Surrogate-model predictions

a Ni3B(010)/Ni(111) junction was studied in ML-predicted r2SCAN+rVV10, where its ideal work of separation equals 4.88 J/m^2. Re(0001) on a CaTiO3(100) substrate was studied in ML-predicted r2SCAN+rVV10 (remark: this method failed a lab check: a work of adhesion's change between two substrates), where its ideal work of separation equals 1.49 J/m^2. Within ML-predicted r2SCAN+rVV10, an Ir3Si(001)/HfSi(210) junction is found to have an ideal work of separation of 5.06 J/m^2. Within ML-predicted r2SCAN+rVV10, a Mg(0001)/Pr2O2Te(103) junction (remark: this method failed a lab check: work of separation) is found to have an ideal work of separation of 0.79 J/m^2. Within ML-predicted r2SCAN+rVV10, an Ag(110)/RbHoSe2(11-20) junction (remark: this method failed a lab check: work of separation) is found to have an ideal work of separation of 0.9 J/m^2. Cmcm TaB(001) on Pm-3m LaCd(110) was studied in ML-predicted r2SCAN+rVV10, where its ideal work of separation equals 2.72 J/m^2. a Mg3Sb2(10-11)/BaGeO3(001) junction was studied in ML-predicted r2SCAN+rVV10, where its ideal work of separation equals 0.73 J/m^2. TiAl(101) on a CaWO4(112) substrate was studied in ML-predicted r2SCAN+rVV10 (remark: this method failed a lab check: a work of adhesion's change between two substrates), where its ideal work of separation equals 1.46 J/m^2.